Estimates for ideal, clean interfaces

| Crystal | Theory | Remark | W_sep [J/m^2] |
|---|---|---|---|
| WSi2(110) [I4/mmm] deposited on Nb3B2(110) [P4/mbm] | ML-predicted r²SCAN+rVV10 | - | 4.6 |
| Nb4AlC3(0001) [P63/mmc] deposited on Ag3Sn(100) [Pmmn] | ML-predicted r²SCAN+rVV10 | - | 3.6 |
| AgMg(110)/MnP-type PtSi(111) interface | ML-predicted r²SCAN+rVV10 | this method has passed no lab check, and failed one on pairs that react | 2.3 |
| P21/c MoO2(100) on I4/mmm TiAl3(101) | ML-predicted r²SCAN+rVV10 | - | 2.7 |
| Pnnm PtO2(010) on Fd-3m Ge(110) | ML-predicted r²SCAN+rVV10 | - | 3.1 |
| Pnma CuSbS2(001) on P63mc ZnS(10-10) | ML-predicted r²SCAN+rVV10 | - | 0.6 |
| Pm-3m AuZn(110) on Fm-3m Li2O(111) | ML-predicted r²SCAN+rVV10 | this method failed a lab check: work of separation | 0.8 |
| Cu2CdSnS4(103) [I-42m] deposited on BaO2(110) [I4/mmm] | ML-predicted r²SCAN+rVV10 | - | 0.7 |
| ZrN(100) [Fm-3m] deposited on Rb2P3(001) [Fmmm] | ML-predicted r²SCAN+rVV10 | this method failed a lab check: work of separation | 0.3 |
| Ag(111) [Fm-3m] deposited on PtSi(101) [Pnma] | ML-predicted r²SCAN+rVV10 | - | 2.2 |
| Be(0001) on SiO2(110) (rutile structure) | ML-predicted r²SCAN+rVV10 | this method failed a lab check: a work of adhesion's change between two substrates | 0.8 |
| P-3m1 TiTe2(0001) on C2/c GdNbO4(110) | ML-predicted r²SCAN+rVV10 | this method failed a lab check: work of separation | 0.4 |
| Fm-3m SrTe(100) on P42/mnm TiO2(100) | ML-predicted r²SCAN+rVV10 | - | 0.7 |
| VB(010) [Cmcm] deposited on SrSi6N8(100) [Imm2] | ML-predicted r²SCAN+rVV10 | this method failed a lab check: work of separation | 3.1 |
| TiSi2(001) [Fddd] deposited on Sr(0001) [P63/mmc] | ML-predicted r²SCAN+rVV10 | - | 1.7 |
| LaPd3(100) [Pm-3m] deposited on PtSb(10-10) [P63/mmc] | ML-predicted r²SCAN+rVV10 | - | 2.4 |
| Ir4Si5(001) [P21/m] deposited on Ru2Si(100) [Pnma] | ML-predicted r²SCAN+rVV10 | - | 4.9 |
| Ru7B3(10-10) [P63mc] deposited on La10Si8O3(10-10) [P6/mmm] | ML-predicted r²SCAN+rVV10 | - | 3.5 |
| Pm-3m ScAl3(110) on Fm-3m Co2MnGa(110) | ML-predicted r²SCAN+rVV10 | - | 3.7 |
| Cu3Au(100) [Pm-3m] deposited on LaCuO2(01-12) [R-3m] | ML-predicted r²SCAN+rVV10 | this method failed a lab check: work of separation | 1.3 |
| Fm-3m Cu(111) on P42/mnm V8N(110) | ML-predicted r²SCAN+rVV10 | - | 3.7 |
| Pnma SrRuO3(010) on Fm-3m ErAs(100) | ML-predicted r²SCAN+rVV10 | - | 3.5 |
| Sb(0001) on NbN(110) (rock salt structure) | ML-predicted r²SCAN+rVV10 | this method has passed no lab check, and failed one on pairs that react | 1.3 |
| Cu2HgSiS4(010) [Pmn21] deposited on ZnGeN2(100) [Pna21] | ML-predicted r²SCAN+rVV10 | - | 0.9 |
| TiB2(0001) [P6/mmm] deposited on Y2BiO2(103) [I4/mmm] | ML-predicted r²SCAN+rVV10 | - | 2.8 |
| TaN(100) [Fm-3m] deposited on TbAs(100) [Fm-3m] | ML-predicted r²SCAN+rVV10 | - | 1.4 |
| AuSn(10-11) [P63/mmc] deposited on Rb2HgO2(101) [I4/mmm] | ML-predicted r²SCAN+rVV10 | this method failed a lab check: work of separation | 0.6 |
| TbZn(100) [Pm-3m] deposited on V3Sn(100) [Pm-3n] | ML-predicted r²SCAN+rVV10 | - | 3.5 |
| Hf5Si3(10-10) [P63/mcm] deposited on CuBr(110) [F-43m] | ML-predicted r²SCAN+rVV10 | this method failed a lab check: work of separation | 2.3 |
| I41md TaP(103) on Pnma TiSi(110) | ML-predicted r²SCAN+rVV10 | - | 2.5 |
| TiAl3(001) [I4/mmm] deposited on MgS(100) [Fm-3m] | ML-predicted r²SCAN+rVV10 | this method failed a lab check: work of separation | 1.5 |
| Cd(0001) on TiSi2(001) (C49 structure) | ML-predicted r²SCAN+rVV10 | this method has passed no lab check, and failed one on pairs that react | 1.3 |